Approximate values: calculated results with some random noise added.

For the solute segregation energy at the strongest trapping site for bromine in molybdenum at 850 K, the approximate DFT (r2SCAN) value is -2.05 eV.
In the case of a MoTeSe/SnS2 van der Waals heterostructure, the conduction band offset (MoTeSe relative to SnS2) from approximate r2SCAN+rVV10 with HSE06 band edges is about 0.75 eV.
The approximate hybrid DFT (HSE06) prediction for the migration barrier in all three dimensions of interstitial Sn (Sn_{i}) diffusion in cubic BN (F-43m, zinc-blende, charge state +2) is about 7.14 eV.
We consider PtTe2 on HfS2 (remark: unreliable, as it has next to no gap; this method failed a lab check: barrier for holes), for which the approximate r2SCAN+rVV10 with HSE06 band edges valence band offset (HfS2 relative to PtTe2) is about -2.33 eV.
If approximate DFT (r2SCAN) is used for vacancy-mediated Hf diffusion on the In sublattice in cubic InP (F-43m, zinc-blende, charge state -2), the resulting migration barrier in all three dimensions is 1.77 eV.
The table lists the approximate r2SCAN+rVV10 with HSE06 band edges conduction band offset (Bi2Te2S relative to MoO3) for a Bi2Te2S/MoO3 van der Waals heterostructure (remark: unreliable, as it has next to no gap) as 0.17 eV.
Approximate DFT (r2SCAN) migration barrier in all three dimensions for vacancy-mediated Zn diffusion on the Ru sublattice in hexagonal Ru (P63/mmc, hcp): about 2.03 eV.
For reference, the approximate hybrid DFT (HSE06) energy of segregation from the silicon interior to the interface for Al replacing Ge or Si at the interface between Ge and the Si(110) substrate (impurity sheet density 1.59×10¹⁴ cm⁻²) is about -0.62 eV.
Q: What is the approximate DFT (r2SCAN) energy of segregation from the germanium interior to the interface for antimony occupying the germanium site at the interface of GaAs grown on (001)-oriented germanium (impurity sheet density 0.78×10¹⁴ cm⁻²)? A: -0.1 eV.
Next is substitutional Ga on Ge or Si sites at the Si0.5Ge0.5/Si(001) interface (impurity sheet density 1.69×10¹⁴ cm⁻²) (remark: the alloy is an ordered stand-in), where approximate DFT (r2SCAN) puts the energy of segregation from the silicon interior to the interface at -0.2 eV.
Estimated migration barrier in all three dimensions for interstitial Be (Be_{i}) diffusion in cubic BAs (F-43m, zinc-blende, charge state +2) (approximate DFT (r2SCAN)): 1.5 eV.
Using approximate HSE06 + SOC, we find that the conduction band offset (In0.5625Ga0.4375As0.5625P0.4375 relative to Al0.875Ga0.125As) for the Al0.875Ga0.125As–In0.5625Ga0.4375As0.5625P0.4375 heterointerface (substrate: Al0.875Ga0.125As(001)) is -0.20 eV.
For the I4/mmm Ca4Sb2O (001)/P42/mnm MgF2 (100) interface, approximate r2SCAN+rVV10 with HSE06 band edges gives the valence band offset (Ca4Sb2O relative to MgF2) as about 7.2 eV.
For the E(solute at interface) − E(solute in bulk InP) of C in place of As or P at the interface of In0.5Al0.5As on InP(001) (0.72×10¹⁴ per cm²), approximate DFT (r2SCAN) yields -0.3 eV.
Note that the approximate hybrid DFT (HSE06) pair binding energy for (B_{C}-Ge_{C})^{+} formed from B_{C}^{-} + Ge_{C}^{0} + 2 h⁺ (isolated defects minus complex) for the (Ge_{C} + B_{C}) complex in diamond (C) is about 1.32 eV.
We report the approximate HSE06 + SOC electron barrier height shift for In for Si in plane 4 (site 1, with 2 Ge and 2 Si as neighbours) at a contact of amorphous Ti0.50(Si,Ge)0.50 on Si0.5Ge0.5, sample 17 as about 0.8 eV.
The pair binding energy for (B_{Ga}-Be_{i})^{0} formed from B_{Ga}^{0} + Be_{i}^{2+} + 2 e⁻ (isolated defects minus complex) for the (Be_{i} + B_{Ga}) complex in α-GaN, according to approximate hybrid DFT (HSE06), is about 1.34 eV.
Q: What is the approximate hybrid DFT (HSE06) charge-state transition level (0/-) referenced to the VBM for a vacancy of O next to a vacancy of O in cubic Y2O3 (Ia-3)? A: 5.13 eV.
